Calculated results with some random noise added

When a Si_Hf substitution paired with an extra, interstitial copper atom in monoclinic HfO2 is calculated with approximate HSE06, the transition level above valence band (+1/0) is 3.98 eV.
We ran approximate HSE06 on Sc on Si's site next to a vacancy of C in 4H-SiC and found that its thermodynamic 0/-1 level above the valence band is 2.25 eV.
When N on O's site next to interstitial Cu in alpha-quartz SiO2 (P3221) is calculated with approximate HSE06 (remark: the host may rearrange around N_O–Cu_i(-2)), the 0/-2 level, VBM-referenced is 6.77 eV.